Estimates, from a fitted model

ML-estimated band gap [electron volts]:
SrSnMoO6: 3.17
FeMnSe2: 1.48
PrAs3O9: 4.62
LiGd2RuO6: 1.48
Gd0.8Y1.2C3N6: 3.86
SiH2O3: 8.06
Eu2S0.8O0.2I2: 2.16
K2NaBiCl6: 3.21
CdAg2GeTe3S: 1.05
Ta4Zn3In6Ni6S28: 1.13
Hf3GeO8: 5.67
Si0.95Ge0.05O2 (#191): 8.15
Mg7(GeTe3)5: 1.18
NdBiFe2O6: 1.87
SrGeSe3: 2.04
RbTiTaSe5: 0.75